Estimated by a model fitted to DFT

Crystal & Method & Remark & Work of separation per unit area [J/m^2] \\
\hline
Fm-3m DyH2(111) on R-3 YI3(0001) & ML-estimated r²SCAN+rVV10 & this method failed a lab check: work of separation & 0.31 \\
R-3m PtTe(0001) on P63/mmc MoSe2(0001) & ML-estimated r²SCAN+rVV10 & this method failed a lab check: work of separation & 0.35 \\
delafossite PtCoO$_2$(0001) deposited on trigonal CaI$_2$(0001) & ML-estimated r²SCAN+rVV10 & this method failed a lab check: work of separation & 1.16 \\
P213 FeSi(100) on P4/nmm PrOCl(001) & ML-estimated r²SCAN+rVV10 & - & 0.58 \\